Estimates, from a fitted model

Table. ML-estimated lattice constant a [nm].
CaPt4P11Sn (Im-3), 0.86
Al₉.₆Co₁₃.₁₂In₁₆.₈₈Ru₂₀.₄Ni₄₀ (Fm-3m, cubic), 0.562
Li₂Eu₁.₉₂K₀.₀₈Nb₃O₁₀ (I4/mmm, tetragonal), 0.401
KZn₂GaTe₄ (I-4, tetragonal), 0.80
LaRu₄Si₄ (I4₁/acd, tetragonal), 0.86
Zr₂Fe₀.₂Sb₀.₈C (P6₃/mmc, hexagonal), 0.368
DyZnSbO (P4/nmm, tetragonal), 0.406
CdSe0.5Te0.5 (F-43m), 0.622
Si₃Ni₂ (P-3m1, trigonal), 0.373
K₂CdGeZr₄ (I-42m, tetragonal), 0.611
HfMgPd2As2 (I-42d), 0.75
TlP₃Se₂O₁₂ (P6₃, hexagonal), 0.88
ZrInCu (F-43m, cubic), 0.618
Na₅O₄Tl (P4₂/nmc, tetragonal), 0.71
MgRh8 (I4/mmm), 0.64
ZrSb (P63/mmc), 0.409
KGaH₈N₄ (P4/n, tetragonal), 0.81
Ba₃Cu₂Mn₂P₄ (P-3m1, trigonal), 0.424
Tb0.59Y0.41CoIn5 (P4/mmm), 0.456
CeMg₇Pt₂ (I4/mmm, tetragonal), 0.83
Sm₃Ga₂Pd₆ (Im-3m, cubic), 0.84
Pt3Si2 (R-3c), 0.629
Nd6Mg(SiTe7)2 (P63), 1.11
Dy₄MgGa (F-43m, cubic), 1.02
NiSe₁.₄₇O₀.₅₃ (Pa-3, cubic), 0.607
Ho₃ScWO₉ (P6₃, hexagonal), 0.86
NaFeBr₆ (R-3, rhombohedral), 0.78
BaFe₁.₈Co₀.₂As₂ (I4/mmm, tetragonal), 0.398
LuTlCo4 (F-43m), 0.66
Ta₄Ag₂N (Fd-3m, cubic), 0.85
CeAuCu₄ (F-43m, cubic), 0.68
Ta4CdIr (F-43m), 0.77